A fitted model's guesses for real and hypothetical materials (not calculations).

amorphous Fe80B11Ni9 by ML-DFT-r2SCAN (remark: a learned potential made the glass; the modulus is about 15% above a fully relaxed glass's) -> Young modulus 154 GPa
WAlCoO₆ [No. 102] by ML-GW (G₀W₀@r²SCAN) -> estimated E_gap 1.98 eV
I41md NbP(001) on P-6m2 WN(10-12), fit 2 by ML-r²SCAN+rVV10 (remark: this method failed a lab check) -> work of separation (WoS) 4.91 J/m^2
KMnPaO5 [C2/c] by ML-r²SCAN+U -> modulus of rigidity 35.2 GPa
Ba₂GeO₄ [No. 14], Al on the Ge site by ML-r²SCAN with HSE06 band edges (remark: further charges may be stable) -> (0/+1) donor level above the valence band 0.91 eV
MgY2S4 [Pnma], (100) surface by ML-DFT-r2SCAN -> valence band maximum below the vacuum level 6.36 eV
PtBi₆O₁₀ [No. 99], V(O) migration, path: the easiest by ML-r²SCAN on a learned potential's paths -> migration energy barrier 0.75 eV
amorphous Ca0.8Si0.2O1.2 on GaN by ML-r²SCAN with hybrid band edges (remark: a learned potential made the glass; this method failed a lab check) -> electron barrier height 1.74 eV
AgTaₓNb₁₋ₓO₃ (x = 0.5)/CaHfO₃ grown on GdScO₃(001) by an ML model of a dielectric-dependent hybrid with spin–orbit coupling (remark: this method failed a lab check) -> ΔE_v (AgTa₀.₅Nb₀.₅O₃ relative to CaHfO₃) 1.09 eV
AlMnLa₂S₆ [No. 14] by ML-DFT-r2SCAN -> electron effective mass m* 1.52 m0
SnNa₂TeO₆(101̄2) [No. 163], from the bulk band edges by ML-DFT-r2SCAN -> valence band maximum below the vacuum level 7.23 eV
amorphous Si₀.₆₁Y₀.₂₆Ca₀.₁₃OxNy (N/(N+O) = 0.27) by ML-r²SCAN+rVV10 (remark: a learned potential made the glass) -> Young modulus 107 GPa